{"formula": "orthorhombic Pd₂B(110)/orthorhombic K₂PtS₂(001) interface", "xc": "ML-r²SCAN+rVV10 with HSE06 band edges", "remark": "this method failed a lab check", "electron barrier height [eV]": 1.1}
{"formula": "cubic Nb₃Al₂C(100)/orthorhombic platinum dioxide (110) interface", "xc": "ML-r²SCAN+rVV10 with HSE06 band edges", "remark": "this method failed a lab check", "electron barrier height [eV]": 0.9}
{"formula": "hexagonal nickel arsenide (101̄0)/trigonal AgScSe₂(101̄0) interface", "xc": "ML-r²SCAN+rVV10 with HSE06 band edges", "remark": "this method failed a lab check", "electron barrier height [eV]": 0.8}
{"formula": "cubic ScPd₃(111)/hexagonal aluminum nitride (101̄0) interface, coincidence cell 2", "xc": "ML-r²SCAN+rVV10 with HSE06 band edges", "remark": "this method failed a lab check", "electron barrier height [eV]": 3.0}
{"formula": "fcc gold(111)/trigonal CaO₂H₂(0001) interface", "xc": "ML-r²SCAN+rVV10 with HSE06 band edges", "remark": "this method failed a lab check", "electron barrier height [eV]": 4.7}
{"formula": "orthorhombic Ru₂Si(001)/trigonal praseodymium oxyselenide (0001) interface", "xc": "ML-r²SCAN+rVV10 with HSE06 band edges", "remark": "this method failed a lab check; 4f levels left out", "electron barrier height [eV]": 1.3}
{"formula": "NaTl-type LiGa(110)/cubic cadmium sulfide (110) interface", "xc": "ML-r²SCAN+rVV10 with HSE06 band edges", "remark": "this method failed a lab check", "electron barrier height [eV]": -0.1}
{"formula": "cubic dysprosium dihydride (111)/rhombohedral antimony telluride (0001) interface", "xc": "ML-r²SCAN+rVV10 with HSE06 band edges", "remark": "this method failed a lab check; 4f levels left out", "electron barrier height [eV]": -0.4}
{"formula": "cubic MgAg(111)/indium monoselenide (0001) [P6₃/mmc] interface", "xc": "ML-r²SCAN+rVV10 with HSE06 band edges", "remark": "this method failed a lab check", "electron barrier height [eV]": -0.2}
{"formula": "P-6m2 NbN(10-10) on Ima2 Ca2Ga2O5(010)", "xc": "ML-r²SCAN+rVV10 with HSE06 band edges", "remark": "this method failed a lab check", "electron barrier height [eV]": 1.2}
{"formula": "fcc aluminum(100)/tetragonal NaMgAs(001) interface", "xc": "ML-r²SCAN+rVV10 with HSE06 band edges", "remark": "this method failed a lab check", "electron barrier height [eV]": 1.2}
{"formula": "P-3m1 Ta2C(10-10) on Fd-3m Si(111)", "xc": "ML-r²SCAN+rVV10 with HSE06 band edges", "remark": "this method failed a lab check", "electron barrier height [eV]": 0.4}
{"formula": "Fd-3m LaPt2(100) on P42/mnm TiO2(110)", "xc": "ML-r²SCAN+rVV10 with HSE06 band edges", "remark": "this method failed a lab check", "electron barrier height [eV]": 0.3}
{"formula": "bcc molybdenum(110)/hexagonal molybdenum diselenide (0001) interface", "xc": "ML-r²SCAN+rVV10 with HSE06 band edges", "remark": "this method failed a lab check", "electron barrier height [eV]": 0.6}
{"formula": "cubic neodymium monoselenide (100)/trigonal Cs₂PtC₂(101̄0) interface", "xc": "ML-r²SCAN+rVV10 with HSE06 band edges", "remark": "this method failed a lab check; 4f levels left out", "electron barrier height [eV]": 1.2}
{"formula": "trigonal Ni₂In₃(101̄0)/orthorhombic silicon disulfide (010) interface", "xc": "ML-r²SCAN+rVV10 with HSE06 band edges", "remark": "this method failed a lab check", "electron barrier height [eV]": 1.0}
{"formula": "rhombohedral diyttrium carbide (0001)/α-AlAsO₄(101̄2) interface, coincidence cell 2", "xc": "ML-r²SCAN+rVV10 with HSE06 band edges", "remark": "this method failed a lab check", "electron barrier height [eV]": 0.6}
{"formula": "P63/mmc Sr(10-10) on Aea2 Si2CN4(100)", "xc": "ML-r²SCAN+rVV10 with HSE06 band edges", "remark": "this method failed a lab check", "electron barrier height [eV]": 2.1}
{"formula": "hexagonal YCu₅(101̄0)/cubic germanium(100) interface", "xc": "ML-r²SCAN+rVV10 with HSE06 band edges", "remark": "this method failed a lab check", "electron barrier height [eV]": 0.6}
{"formula": "orthorhombic dimolybdenum carbide (010)/cubic zinc sulfide (110) interface", "xc": "ML-r²SCAN+rVV10 with HSE06 band edges", "remark": "this method failed a lab check", "electron barrier height [eV]": 1.3}
{"formula": "Ccce AuSn4(010) on P42/nmc HfO2(100)", "xc": "ML-r²SCAN+rVV10 with HSE06 band edges", "remark": "this method failed a lab check", "electron barrier height [eV]": 2.4}
{"formula": "trigonal zirconium ditelluride (0001)/wurtz-stannite AgCd₂GaS₄(100) interface", "xc": "ML-r²SCAN+rVV10 with HSE06 band edges", "remark": "this method failed a lab check", "electron barrier height [eV]": 0.8}
{"formula": "Pmmn Cu3Ge(001) on R-3m MgCN2(11-20), fit 2", "xc": "ML-r²SCAN+rVV10 with HSE06 band edges", "remark": "this method failed a lab check", "electron barrier height [eV]": 2.8}
{"formula": "cubic YZn(100)/tetragonal Cu₂HgGeS₄(001) interface", "xc": "ML-r²SCAN+rVV10 with HSE06 band edges", "remark": "this method failed a lab check", "electron barrier height [eV]": 0.5}
{"formula": "Pm-3m MgAu(100) on Pna21 ZnCl2(110)", "xc": "ML-r²SCAN+rVV10 with HSE06 band edges", "remark": "this method failed a lab check", "electron barrier height [eV]": 1.3}
{"formula": "hexagonal Nb₂AlC(0001)/ferroelectric orthorhombic zirconia(210) interface", "xc": "ML-r²SCAN+rVV10 with HSE06 band edges", "remark": "this method failed a lab check", "electron barrier height [eV]": 1.1}
{"formula": "tetragonal Ti₅Si₄(001)/γ-Sr₂GeSe₄(100) interface", "xc": "ML-r²SCAN+rVV10 with HSE06 band edges", "remark": "this method failed a lab check", "electron barrier height [eV]": 0.6}
{"formula": "cubic LaNi₂(111)/monoclinic CaGa₄O₇(110) interface, coincidence cell 2", "xc": "ML-r²SCAN+rVV10 with HSE06 band edges", "remark": "this method failed a lab check", "electron barrier height [eV]": 0.3}
{"formula": "L10 NbIr(101)/h-YInO₃(112̄0) interface", "xc": "ML-r²SCAN+rVV10 with HSE06 band edges", "remark": "this method failed a lab check", "electron barrier height [eV]": 0.2}
{"formula": "Cmcm Fe3Al2Si4(010) on P-4m2 AlInAs2(100) [zincblende (110)]", "xc": "ML-r²SCAN+rVV10 with HSE06 band edges", "remark": "this method failed a lab check", "electron barrier height [eV]": 0.7}
{"formula": "hexagonal molybdenum mononitride (112̄0)/post-perovskite CaPtO₃(010) interface", "xc": "ML-r²SCAN+rVV10 with HSE06 band edges", "remark": "this method failed a lab check", "electron barrier height [eV]": 0.9}
{"formula": "cubic vanadium nitride (100)/rhombohedral AgScO₂(011̄2) interface", "xc": "ML-r²SCAN+rVV10 with HSE06 band edges", "remark": "this method failed a lab check", "electron barrier height [eV]": 1.0}